Surrogate-model predictions

Within estimated HSE, K on Hf's site next to La on Hf's site in monoclinic HfO2 [P21/c] (remark: shallow levels aren't counted) is found to have a (+1/0) thermodynamic transition level above the valence band edge of 0.61 eV.
The complex formed by I substituting for Si and vanadium substituting for Si in 4H-CSi was studied in ML-predicted HSE (remark: shallow levels aren't counted), where its (+3/+2) thermodynamic transition level above the valence band edge equals 0.6 eV.